These notes report only estimates from a machine-learned model of what the named methods would give, not calculations or measurements. Some random noise has been added.

Density functional theory with ML-HSE06 puts the stepwise interstitial binding energy for the complex formed when Li at an interstitial site joins a vacancy with two Mg on neighbouring lattice sites in silicon (remark: all defects neutral) at 1.1 eV.
Question: For Se substituting for Ge in the first coordination shell of one Au atom in place of a host Ge atom in SiGe, ordered as zinc blende (the real alloy is random), what is the pair stabilization energy (energy saved by combining two neutral defects into a neutral complex) in ML-HSE06? Answer: 0.79 eV.
For the Zr_i defect immediately neighbouring the Re-on-Si substitution in Si (Fd-3m), ML-HSE06 gives the binding energy (separated minus paired, all defects neutral) as 1.8 eV.
For Co at an interstitial site trapped by the N2V complex in Ge (Fd-3m), the interstitial binding energy (relative to the existing neutral cluster and a distant neutral interstitial, positive if bound) expected from ML-HSE06 is 1.9 eV.
What does ML-HSE06 give for the interstitial detachment energy (cost of moving the added interstitial far from the cluster, all species neutral) of a monovacancy with two Bi substituted in its first shell in Si with an interstitial B atom attached? 5.2 eV.
The ML-HSE06 binding energy (separated minus paired, all defects neutral) for As occupying one Ge site next to vanadium at an interstitial site in SiGe is about 0.6 eV.
The pair binding energy (neutral charge states, negative if unbound) for Pd on the Si sublattice with P at a site normally held by Si as its nearest neighbour in SiGe, ordered as zinc blende (the real alloy is random), according to ML-HSE06, is 1.47 eV.
Evaluating the neutral-state binding energy for a pair of adjacent defects in SiGe (F-43m) comprising substitutional Be on the Ge site and the Cu_Si substitutional defect with ML-HSE06 gives 0.9 eV.
Within ML-HSE06, the neutral binding energy (referenced to the two isolated neutral defects, positive if pairing is favoured) for SiGe, ordered as zinc blende (the real alloy is random) containing one In atom in place of a host Ge atom and one B atom in an interstitial position as nearest neighbours comes to 2.1 eV.
With ML-HSE06, the association energy (energy released on pairing, with all species neutral) for a substitutional Fe atom paired with C occupying one Ge site at nearest-neighbour distance in Ge is 0.52 eV.
For the S3BeV complex in silicon (remark: all defects neutral), the total binding energy expected from ML-HSE06 is 9.80 eV.
This section concerns an interstitial Hf atom trapped by the As3V cluster in silicon (remark: all defects neutral), whose incremental interstitial binding energy in ML-HSE06 is 2.49 eV.
Note on the first-neighbour pair formed by an interstitial Nb atom and substitutional S in silicon: binding energy (energy released when two neutral defects form a neutral pair) with ML-HSE06 is 0.9 eV.
The ML-HSE06 number for the trapping energy (energy released when the neutral cluster binds one more neutral interstitial) of the defect in Si (Fd-3m) made by adding the B interstitial to the dopant-decorated vacancy Bi4V is 1.96 eV.
